# Values estimated by a neural network for known or invented materials (not simulated directly)

With ML-r2SCAN, we obtain for W$_{4}$IrC$_{3}$ in No. 187 a real part of the relative permittivity at 633 nm of 11.0.

With ML-r2SCAN, we obtain for TaFe6Ge6 in P6/mmm a real part of the relative permittivity at 633 nm of 5.4.

Calculations on Zn$_{3}$In$_{4}$ in No. 191 with ML-r2SCAN yield a real part of the relative permittivity at 633 nm of -41.8.

With ML-r2SCAN+rVV10, we obtain for Sr6ZnPd in C2/m a real part of the relative permittivity at 633 nm of -8.0.

Calculations on Ba2Sn in P63/mmc with ML-r2SCAN yield a real part of the relative permittivity at 633 nm of 7.5.

With ML-r2SCAN, we obtain for V$_{5}$MoGeSi in No. 25 a real part of the relative permittivity at 633 nm of 1.1.

With ML-r2SCAN, we obtain for Zr$_{3}$Co$_{8}$Au in No. 156 a real part of the relative permittivity at 633 nm of -1.6.

With ML-r2SCAN, we obtain for YbCdNiGe$_{4}$ in No. 6 a real part of the relative permittivity at 633 nm of 1.8.